Machine-learning estimates, not calculations

Compound	Space group	Case	Theory	Migration barrier [eV]
4H-silicon carbide	-	migration of the O$_\text{C}$–V$_\text{C}$ pair, 1- charge state	ML-DFT (r2SCAN)	3.53
zinc blende cadmium telluride	-	diffusion of interstitial P, neutral charge state	surrogate DFT (r2SCAN)	0.57
HfZrO4	Pc	Cr migration by the interstitial mechanism, ordered ferroelectric, charge +4	estimated DFT (r2SCAN)	2.34
ZnO	P63mc	Nb migration by the vacancy mechanism, wurtzite, on Zn's site, paired with a vacancy of Zn, charge 0	surrogate DFT (r2SCAN)	1.5
tetragonal strontium titanate	-	diffusion of interstitial N, 5+ charge state	ML-predicted hybrid DFT (HSE06)	1.64
corundum alumina	-	migration of the Cu$_\text{Al}$–V$_\text{Al}$ pair, 4- charge state	ML-predicted DFT (r2SCAN)	2.28
Si	Fd-3m	Ga migration by the vacancy mechanism, diamond-cubic, on Si's site, paired with a vacancy of Si, charge +1	ML-hybrid DFT (HSE06)	1.57
TiO2	I41/amd	H migration by the interstitial mechanism, anatase, charge -1	estimated DFT (r2SCAN)	0.63
In2O3	Ia-3	B migration by the interstitial mechanism, bixbyite, charge +1	ML-estimated DFT (r2SCAN)	1.47
rock salt magnesium oxide	-	diffusion of interstitial Ag, neutral charge state	ML-predicted DFT (r2SCAN)	0.64
ZrO2	P21/c	Mo migration by the interstitial mechanism, monoclinic, charge +1	estimated hybrid DFT (HSE06)	2.69
zinc blende gallium arsenide	-	migration of the Fe$_\text{Ga}$–V$_\text{Ga}$ pair, 5- charge state	ML-estimated DFT (r2SCAN)	1.86